Estimates, from a fitted model

ML-estimated electrical resistivity ρ [μΩ·cm]
Ru1.7Pb1.3 = 206
TiGa = 31.6
Ag2B = 14.4
ScZrO2 = 75
SnZr = 77
Ir2V4O = 249
HfOSi (space group Pnma) = 55
Ti0.05Zr0.95B2 = 9.4
ErNi0.576Co0.384Sb = 94
B2Ni = 25.1
In3Pt (space group P63/mmc) = 45.1
BiNd4Sb2 = 175
ScTi6Sn6 = 95
LuGeTl = 63
KOs2Se6 = 226
Na1.8Mo6Se5.7Zr0.3 (space group P63/m) = 121
RuY3B7 (space group Cmcm) = 97
GeMnAu = 88